A fitted model's guesses for known or invented materials (not calculations):

When a (001)-oriented surface of CuZn₂Pd₂ (P4/nmm, No. 129) is calculated with an ML model of the study of adsorption in HSE06+D4 (starting from r2SCAN's structures), the HSE06-D4 adsorption energy of CO is -0.88 eV.
We ran ML-r2SCAN on a-HfO₂ covered by largely disordered BeW (remark: a learned potential made the glass) and found that its work of separation with slabs frozen at the interface geometry is 3.27 J/m².
When Lu₅Mg₃Cu₂O₄ (P6₃/mcm, No. 193) is calculated with ML-r2SCAN, the predicted band gap is 0.00 eV.
When Au₅BeSi (P4/mmm, No. 123) is calculated with ML-r2SCAN, the ΔE_f is -0.01 eV atom⁻¹.